Neural-network predictions for possibly hypothetical materials.

According to ML-r²SCAN with HSE06 band edges, an Al$_\text{Te}$ center in chalcopyrite AgAlTe$_2$ (remark: further charges may be stable) has a (0/-1) thermodynamic transition level above the valence band edge of 1.03 eV. According to ML-DD-RSH-CAM, a Se$_\text{Sb}$ center in In$_3$SbSe$_6$ (space group P$\bar{1}$) (remark: further charges may be stable) has a (0/-1) thermodynamic transition level above the valence band edge of 0.80 eV. At the ML-HSE06 + spin-orbit coupling level, the junction between Si$_{1-x}$Ge$_x$ (x = 0.1875) and Si$_{1-x}$Ge$_x$ (x = 0.4375), (110) orientation, at the in-plane lattice constant of GaAs (remark: this method failed a lab check) shows a hole barrier from Si$_{0.8125}$Ge$_{0.1875}$ into Si$_{0.5625}$Ge$_{0.4375}$ of -0.13 eV. At the ML-r²SCAN+rVV10 with HSE06 band edges level, the apatite Ca$_5$P$_3$O$_{12}$F(0001)/monoclinic Nb$_2$O$_5$(100) heterojunction shows a hole barrier from Ca$_5$P$_3$O$_{12}$F into Nb$_2$O$_5$ of 0.07 eV. According to ML-r²SCAN+rVV10 with HSE06 band edges, face-centered cubic Au(111)/tetragonal AgInS$_2$(101) (remark: this method failed a lab check) has an electron injection barrier of 0.41 eV. At the ML-r²SCAN+rVV10 level, In$_2$Ga$_4$SnTe$_{14}$ (space group P6$_3$/m) shows a K$_0$ of 23.4 GPa. At the ML-r²SCAN+rVV10 level, C$_{16}$H$_{12}$Cl$_2$O$_3$ (space group Cc) shows an estimated band gap of 2.95 eV. At the ML-HSE06 hybrid DFT level, glassy Si$_{0.7}$Al$_{0.3}$O$_{1.023}$N$_{0.551}$ (remark: a learned potential made the glass) shows an estimated E$_{gap}$ (incl. tail states) of 4.65 eV. At the ML-r2SCAN meta-GGA level, BaYRu$_4$As$_4$ (space group P4/mmm) shows an estimated band gap of 0.00 eV. According to ML-r²SCAN+rVV10 with HSE06 band edges, Bi(0001) on Si2N2O(010) (sinoite structure) has an electron injection barrier of 4.05 eV. At the ML-r2SCAN meta-GGA level, AlNi$_3$SnPt$_3$ (space group P$\bar{3}$m1) shows a ΔH$_f$ of -0.40 eV/atom. According to ML-r²SCAN+rVV10 with HSE06 band edges, P4/mmm Ba2Nb5O9(001) on Pmn21 Cu2MgSiSe4(010) (remark: this method failed a lab check) has an electron injection barrier of 0.22 eV. According to ML-r2SCAN meta-GGA, a NbV$_2$Pd$_6$(001) slab (space group C2/m) has a surface energy per unit area of 1.72 J m-2. At the ML-r²SCAN+D3 level, glassy Te$_{24}$Si$_5$Se$_{71}$ (remark: a learned potential made the glass) shows an energy of formation of 0.01 eV/atom. At the ML-r2SCAN meta-GGA level, Nb4N5 on Ge(110) shows an interfacial energy σ of 1.70 J m-2. At the ML-r²SCAN+rVV10 level, a PbS$_2$(100) slab (space group Pa$\bar{3}$) shows a VBM depth below vacuum of 4.52 eV.